Surrogate-model predictions

1. cubic gallium phosphide, Co_i–Ge_Ga center: ML-predicted HSE association energy (positive = bound) for (Ge_Ga-Co_i)^× formed from Ge_Ga^• + Co_i′ 0.54 eV
2. wurtzite aluminum nitride, N_i–Be_Al center: ML-estimated HSE association energy (positive = bound) for neutral defects 2.89 eV
3. zincblende gallium antimonide, V_Ga–Zr_Ga center: surrogate HSE association energy (positive = bound) for EF at midgap 0.8 eV
4. 4H-SiC [P63mc], F on C's site next to S on C's site: ML-estimated HSE association energy (positive = bound) for (F_C-S_C)^•• formed from F_C^• + S_C^• 0.89 eV